Q: What does ML-r2SCAN give for the (101) surface of FeNi (space group P4/mmm)?
A: The adsorption energy of O by r2SCAN is -0.62 eV.

Q: What does ML-BEEF-vdW, on RPBE's structures give for the (001) surface of LaMn2Al10 (space group Cmcm)?
A: The adsorption energy of O by BEEF-vdW is -1.87 eV.

Q: What does ML-RPBE give for the (1 0 0) face of tetragonal Mn3Rh4SiCuIn3 (space group I-4m2)?
A: The adsorption energy of H by RPBE is -0.34 eV.

Q: What does ML-RPBE give for the (103) surface of Y3Ir2Ge6 (space group Immm)?
A: The adsorption energy of OH by RPBE is -1.11 eV.

Q: What does an ML model of the study of adsorption in HSE06+D4 (starting from r²SCAN's structures) give for the (01-11) face of trigonal Zr5Sc10Ge6Sb4 (space group P-3m1)?
A: The adsorption energy of OH by HSE06+D4 is -2.76 eV.

Task: estimate the ML-r2SCAN result for the (103) surface of Mn2PtAl (space group I4/mmm).
Answer: adsorption energy of S by r2SCAN -2.08 eV

Task: estimate the ML-r2SCAN result for the (0 0 1) face of tetragonal BaScPd (space group P4/nmm).
Answer: adsorption energy of H by r2SCAN -0.59 eV

Task: estimate the ML-RPBE result for the (110) surface of Rh2ZrGa (space group Fm-3m).
Answer: adsorption energy of N by RPBE -0.54 eV